Calculated results with some random noise added

| Crystal | Symmetry | Case | Functional | Remark | Result |
|---|---|---|---|---|---|
| AlAs | - | +2 state of Mn_int, zinc-blende, unpaired electrons: 5 | approximate r2SCAN | - | hopping barrier for long-range diffusion (in all three dimensions) 1.12 eV |
| Al2O3 | - | Ru_i^+1, θ-phase, unpaired electrons: 1 | approximate r2SCAN | - | long-range migration barrier (along [0 1 0]) 0.52 eV |
| ZnTe | - | diffusing La interstitials in charge state +3, zinc-blende | approximate r2SCAN | The r2SCAN search in the smaller supercell gave a path whose top lies 0.3 eV above this path's highest saddle in that same cell | migration energy (in all three dimensions) 0.12 eV |
| InP | F-43m | interstitial Mo atoms with charge +1, zinc-blende, unpaired electrons: 5 | approximate HSE06 | The test that the top is a first-order saddle didn't settle | hopping barrier for long-range diffusion (in all three dimensions) 1.3 eV |
| In2O3 | - | Ca_In–V_In pair [-4], bixbyite | approximate r2SCAN | The guest and the vacancy have formal charges of one sign, so they may repel, and be kept together only by the definition | activation energy for migration (in all three dimensions) 2.35 eV |
| Si2N2O | - | diffusing Be interstitials carrying total charge +2, orthorhombic | approximate r2SCAN | - | energy barrier for diffusion (excluding formation) (along [0 0 1]) 0.54 eV |
| cubic BN | - | mobile interstitial Ge carrying total charge +2 | approximate HSE06 | - | migration barrier (in all three dimensions) 4.9 eV |
| SnO | P4/nmm | vacancy-mediated chlorine diffusion, tetragonal, on O's site, paired with a vacancy of O, charge +3 | approximate r2SCAN | The lowest form's or the saddle's largest moves, in the smaller cell and then in HSE06, add up to over 0.8 Å, so HSE06's value is less sure | migration barrier (within the (0 0 1) plane) 1.31 eV |
| SiC | - | Ca_int, q = +2, 3C | approximate r2SCAN | - | migration barrier (in all three dimensions) 1.41 eV |
| zincblende GaSb | - | vanadium diffusing interstitially, +1 charge state, unpaired electrons: 4 | approximate r2SCAN | In r2SCAN, at the lowest form, a mostly filled level lies 0.12 eV above the host's conduction edge, so with that method's gap the defect may not hold this charge there | energy barrier for three-dimensional migration 0.63 eV |